GaAs0.5625Sb0.4375/InAs0.375P0.625 on InSb(001)
functional: ML-HSE06 + SOC
remark: this method failed a lab check
hole barrier from the first layer into the second: 0.5 eV

ZnSe0.6875Te0.3125/In0.5Al0.5As on InP(001)
functional: ML-HSE06 + SOC
remark: this method failed a lab check
hole barrier from the first layer into the second: -0.2 eV

cadmium telluride–Zn0.1875Cd0.4375Mg0.375Te heterointerface (substrate: CdTe(110))
functional: ML-HSE06 + SOC
remark: this method failed a lab check
hole barrier from the first layer into the second: 0.2 eV

Zn0.25Hg0.75Te/MgSe on Zn0.25Cd0.75Se(001)
functional: ML-HSE06 + SOC
remark: this method failed a lab check
hole barrier from the first layer into the second: 2.1 eV

In0.875Al0.0625Ga0.0625As/GaSb on GaSb(110)
functional: ML-HSE06 + SOC
remark: this method failed a lab check
hole barrier from the first layer into the second: -0.6 eV

CdSeTe (Te fraction 0.625)–Hg0.3125Cd0.625Mg0.0625Se0.0625Te0.9375 heterointerface (substrate: Hg0.3125Mg0.6875Te(001))
functional: ML-HSE06 + SOC
remark: this method failed a lab check
hole barrier from the first layer into the second: -0.3 eV

InGaN (In fraction 0.1875)–aluminum nitride heterointerface (substrate: GaN(10−10))
functional: ML-HSE06 + SOC
remark: this method failed a lab check
hole barrier from the first layer into the second: 0.8 eV

AlAs0.9375P0.0625/Al0.125Ga0.875As on InP(001)
functional: ML-HSE06 + SOC
remark: this method failed a lab check
hole barrier from the first layer into the second: -0.5 eV

AlAs/In0.4375Al0.375Ga0.1875As0.75Sb0.25 on GaAs0.375Sb0.625(001)
functional: ML-HSE06 + SOC
remark: this method failed a lab check
hole barrier from the first layer into the second: -0.4 eV

CdSeTe (Te fraction 0.6875)–HgZnTe (Hg fraction 0.5) heterointerface (substrate: InP(001))
functional: ML-HSE06 + SOC
remark: this method failed a lab check
hole barrier from the first layer into the second: -0.4 eV

GaPSb (Sb fraction 0.625)–In0.5Al0.0625Ga0.4375As heterointerface (substrate: InP(001))
functional: ML-HSE06 + SOC
remark: this method failed a lab check
hole barrier from the first layer into the second: 0.4 eV

Al0.3125Ga0.6875As0.9375P0.0625–InGaAs (In fraction 0.0625) heterointerface (substrate: InP(110))
functional: ML-HSE06 + SOC
remark: this method failed a lab check
hole barrier from the first layer into the second: -0.2 eV

Zn0.125Cd0.875Se0.625Te0.375–Hg0.5Zn0.0625Cd0.4375Te heterointerface (substrate: CdTe(001))
functional: ML-HSE06 + SOC
remark: this method failed a lab check
hole barrier from the first layer into the second: -0.4 eV

In0.4375Al0.5625As0.875P0.125–In0.125Al0.875As0.3125Sb0.6875 heterointerface (substrate: In0.34Al0.66As(001))
functional: ML-HSE06 + SOC
remark: this method failed a lab check
hole barrier from the first layer into the second: -0.7 eV

Ge/Si0.6875Ge0.28125Sn0.03125 on Si0.25Ge0.75(001)
functional: ML-HSE06 + SOC
remark: this method failed a lab check
hole barrier from the first layer into the second: 0.5 eV

GaAsP (P fraction 0.0625)–AlAsP (P fraction 0.875) heterointerface (substrate: GaAs(001))
functional: ML-HSE06 + SOC
remark: this method failed a lab check
hole barrier from the first layer into the second: 0.8 eV

In0.8125Al0.125Ga0.0625As/AlAs0.25Sb0.75 on GaAs(001)
functional: ML-HSE06 + SOC
remark: this method failed a lab check
hole barrier from the first layer into the second: -0.3 eV

gallium arsenide–SiSn (Sn fraction 0.125) heterointerface (substrate: GaAs(110))
functional: ML-HSE06 + SOC
remark: this method failed a lab check
hole barrier from the first layer into the second: -0.1 eV

In0.5625Al0.4375As0.4375Sb0.5625/GaSb on GaSb(001)
functional: ML-HSE06 + SOC
remark: this method failed a lab check
hole barrier from the first layer into the second: -0.4 eV

In0.25Al0.75N/Al0.875Ga0.125N on GaN(0001)
functional: ML-HSE06 + SOC
remark: this method failed a lab check
hole barrier from the first layer into the second: 0.3 eV

SnGe (Ge fraction 0.78125)–germanium heterointerface (substrate: Si(001))
functional: ML-HSE06 + SOC
remark: this method failed a lab check
hole barrier from the first layer into the second: 0.2 eV

cadmium selenide–InAsP (P fraction 0.875) heterointerface (substrate: Cd0.75Mg0.25Se(110))
functional: ML-HSE06 + SOC
remark: this method failed a lab check
hole barrier from the first layer into the second: -0.5 eV

ZnCdSe (Zn fraction 0.1875)–InAsP (P fraction 0.875) heterointerface (substrate: InP(001))
functional: ML-HSE06 + SOC
remark: this method failed a lab check
hole barrier from the first layer into the second: -0.4 eV

Al0.125Ga0.875As0.1875Sb0.8125–InAsSb (Sb fraction 0.0625) heterointerface (substrate: InAs0.625Sb0.375(001))
functional: ML-HSE06 + SOC
remark: this method failed a lab check
hole barrier from the first layer into the second: 0.4 eV

AlAsP (P fraction 0.0625)–Al0.4375Ga0.5625As0.5P0.5 heterointerface (substrate: Al0.8125Ga0.1875P(001))
functional: ML-HSE06 + SOC
remark: this method failed a lab check
hole barrier from the first layer into the second: -0.1 eV

Mg0.375Cd0.0625Zn0.5625O–gallium nitride heterointerface (substrate: GaN(10−10))
functional: ML-HSE06 + SOC
remark: this method failed a lab check
hole barrier from the first layer into the second: -0.3 eV

In0.625Al0.375As0.5Sb0.5–HgZnTe (Hg fraction 0.1875) heterointerface (substrate: GaSb(001))
functional: ML-HSE06 + SOC
remark: this method failed a lab check
hole barrier from the first layer into the second: 0.2 eV

InAlP (In fraction 0.625)–AlPSb (Sb fraction 0.375) heterointerface (substrate: GaAs0.125P0.875(001))
functional: ML-HSE06 + SOC
remark: this method failed a lab check
hole barrier from the first layer into the second: -0.7 eV

Zn0.8125Cd0.1875S0.625Te0.375–In0.75Ga0.25As0.3125P0.6875 heterointerface (substrate: GaAs(001))
functional: ML-HSE06 + SOC
remark: this method failed a lab check
hole barrier from the first layer into the second: -0.2 eV

indium phosphide–Cd0.125Mg0.875S0.3125Se0.6875 heterointerface (substrate: Zn0.25Cd0.3125Mg0.4375S0.75Se0.25(001))
functional: ML-HSE06 + SOC
remark: this method failed a lab check
hole barrier from the first layer into the second: 1.4 eV

InGaAs (In fraction 0.8125)–CdSSe (Se fraction 0.8125) heterointerface (substrate: InP(001))
functional: ML-HSE06 + SOC
remark: this method failed a lab check
hole barrier from the first layer into the second: 0.9 eV

In0.375Ga0.625As0.125Sb0.875–InGaAs (In fraction 0.25) heterointerface (substrate: InP(001))
functional: ML-HSE06 + SOC
remark: this method failed a lab check
hole barrier from the first layer into the second: 0.8 eV